## amorphous SiO2/HfO2 with an oxide layer of 75% Zr and 25% V
ML-DFT-r2SCAN results
remark: a learned potential made the glass; this method failed a lab check; the HfO2 is largely crystalline
threshold shift: -0.144 V

## amorphous SiO2/HfO2 with a mixed-oxide dipole layer (75% Al, 25% Sm)
ML-DFT-r2SCAN results
remark: a learned potential made the glass; this method failed a lab check; the HfO2 is largely crystalline
threshold shift: -0.081 V

## amorphous SiO2/HfO2 with a mixed-oxide dipole layer (75% Ge, 25% B)
ML-DFT-r2SCAN results
remark: a learned potential made the glass; this method failed a lab check; the HfO2 is largely crystalline
threshold shift: -0.106 V

## amorphous SiO2/HfO2 stack with an oxide layer whose cations are 50% beryllium and 50% niobium at a combined areal density of 10.9×10¹⁴ cm⁻²
ML-DFT-r2SCAN results
remark: a learned potential made the glass; this method failed a lab check; the HfO2 is largely crystalline
threshold shift: -0.029 V

## amorphous SiO2/HfO2 with a mixed-oxide dipole layer (75% Ho, 25% Ra)
ML-DFT-r2SCAN results
remark: a learned potential made the glass; this method failed a lab check; the HfO2 is largely crystalline
threshold shift: -0.566 V

## amorphous SiO2/HfO2 stack with an oxide layer whose cations are 50% actinium and 50% cerium at a combined areal density of 3.6×10¹⁴ cm⁻²
ML-DFT-r2SCAN results
remark: a learned potential made the glass; this method failed a lab check; the HfO2 is largely crystalline
threshold shift: -0.540 V

## amorphous SiO2/HfO2 with a mixed-oxide dipole layer (75% Li, 25% In)
ML-DFT-r2SCAN results
remark: a learned potential made the glass; this method failed a lab check; the HfO2 is largely crystalline
threshold shift: -0.760 V

## amorphous SiO2/HfO2 with an oxide layer of 75% Ra and 25% Ca
ML-DFT-r2SCAN results
remark: a learned potential made the glass; this method failed a lab check; the HfO2 is largely crystalline
threshold shift: -1.119 V

## amorphous SiO2/HfO2 with an oxide layer of 50% Ga and 50% Th
ML-DFT-r2SCAN results
remark: a learned potential made the glass; this method failed a lab check; the HfO2 is largely crystalline
threshold shift: -0.144 V

## amorphous SiO2/HfO2 with a mixed-oxide dipole layer (75% Ti, 25% Ca)
ML-DFT-r2SCAN results
remark: a learned potential made the glass; this method failed a lab check; the HfO2 is largely crystalline
threshold shift: -0.266 V

## amorphous SiO2/HfO2 with a mixed-oxide dipole layer (50% Dy, 50% W)
ML-DFT-r2SCAN results
remark: a learned potential made the glass; this method failed a lab check; the HfO2 is largely crystalline
threshold shift: -0.214 V

## amorphous SiO2/HfO2 with an oxide layer of 75% Gd and 25% Ba
ML-DFT-r2SCAN results
remark: a learned potential made the glass; this method failed a lab check; the HfO2 is largely crystalline
threshold shift: -0.748 V

## amorphous SiO2/HfO2 with an oxide layer of 75% Sr and 25% Tc
ML-DFT-r2SCAN results
remark: a learned potential made the glass; this method failed a lab check; the HfO2 is largely crystalline
threshold shift: -0.868 V

## amorphous SiO2/HfO2 with an oxide layer of 75% Pb and 25% Th
ML-DFT-r2SCAN results
remark: a learned potential made the glass; this method failed a lab check; the HfO2 is largely crystalline
threshold shift: -0.741 V

## amorphous SiO2/HfO2 with a mixed-oxide dipole layer (50% In, 50% Y)
ML-DFT-r2SCAN results
remark: a learned potential made the glass; this method failed a lab check; the HfO2 is largely crystalline
threshold shift: -0.263 V

## amorphous SiO2/HfO2 with a mixed-oxide dipole layer (75% Tb, 25% Ti)
ML-DFT-r2SCAN results
remark: a learned potential made the glass; this method failed a lab check; the HfO2 is largely crystalline
threshold shift: -0.299 V

## amorphous SiO2/HfO2 stack with an oxide layer whose cations are 50% silver and 50% vanadium at a combined areal density of 10.9×10¹⁴ cm⁻²
ML-DFT-r2SCAN results
remark: a learned potential made the glass; this method failed a lab check; the HfO2 is largely crystalline
threshold shift: -0.616 V

## amorphous SiO2/HfO2 with a mixed-oxide dipole layer (75% B, 25% Bi)
ML-DFT-r2SCAN results
remark: a learned potential made the glass; this method failed a lab check; the HfO2 is largely crystalline
threshold shift: -0.454 V

## amorphous SiO2/HfO2 with a mixed-oxide dipole layer (75% Ba, 25% C)
ML-DFT-r2SCAN results
remark: a learned potential made the glass; this method failed a lab check; the HfO2 is largely crystalline
threshold shift: -1.288 V

## amorphous SiO2/HfO2 with an oxide layer of 50% Ba and 50% In
ML-DFT-r2SCAN results
remark: a learned potential made the glass; this method failed a lab check; the HfO2 is largely crystalline
threshold shift: -0.909 V

## amorphous SiO2/HfO2 with a mixed-oxide dipole layer (50% Nd, 50% Sc)
ML-DFT-r2SCAN results
remark: a learned potential made the glass; this method failed a lab check; the HfO2 is largely crystalline
threshold shift: -0.381 V

## amorphous SiO2/HfO2 with an oxide layer of Pa
ML-DFT-r2SCAN results
remark: a learned potential made the glass; this method failed a lab check; the HfO2 is largely crystalline
threshold shift: -0.213 V

## amorphous SiO2/HfO2 with a mixed-oxide dipole layer (50% Ag, 50% Dy)
ML-DFT-r2SCAN results
remark: a learned potential made the glass; this method failed a lab check; the HfO2 is largely crystalline
threshold shift: -0.835 V

## amorphous SiO2/HfO2 with a mixed-oxide dipole layer (75% Ca, 25% Th)
ML-DFT-r2SCAN results
remark: a learned potential made the glass; this method failed a lab check; the HfO2 is largely crystalline
threshold shift: -0.771 V